These calculated values have been blurred a little, so none is exact

When the vacancy-F pair (V_O–F_O) in MgO is calculated with approximate DFT-HSE06, the E(+3/+2) - E_VBM is 2.35 eV.
When the N-Sn pair (N_i–Sn_Hf) in monoclinic HfO2 (P2_1/c, #14) is calculated with approximate DFT-HSE06 (remark: Sn_Hf–N_i(+5) may not be converged), the E(+5/+3) - E_VBM is 0.44 eV.
We ran approximate DFT-HSE06 on H at an interstitial site next to a vanadium dopant on a Si site in 4H-SiC and found that its E(+1/0) - E_VBM is 1.04 eV.
When Mg on Si's site next to interstitial K in α-quartz SiO2 (P3221) is calculated with approximate DFT-HSE06 (remark: the host may rearrange around Mg_Si–K_i(-3); Mg_Si–K_i(-3) may not be converged; at or just beyond a band edge in HSE06), the E(−1/−3) - E_VBM is 8.04 eV.
When the Te-Sn pair (Te_Si–Sn_Si) in Si is calculated with approximate DFT-HSE06, the E(+2/+1) - E_VBM is 1.28 eV.
When the Y-Ta pair (Y_Zr–Ta_Hf) in ordered Hf0.5Zr0.5O2 (Pc, #7) (ordered mixed crystal) is calculated with approximate DFT-HSE06 (remark: some electrons of Ta_Hf–Y_Zr(-4) may be the host's own; some electrons of Ta_Hf–Y_Zr(-5) may be the host's own; Ta_Hf–Y_Zr(-5) may not be converged), the E(−4/−5) - E_VBM is 5.42 eV.
We ran approximate DFT-HSE06 on C on Al's site in α-Al2O3 (R-3c) and found that its E(+2/+1) - E_VBM is 0.23 eV.
We ran approximate DFT-HSE06 on an Al dopant on a B site (Al_B) in h-BN (P6_3/mmc, #194) (remark: some electrons of Al_B(-2) may be the host's own) and found that its E(0/−2) - E_VBM is 5.18 eV.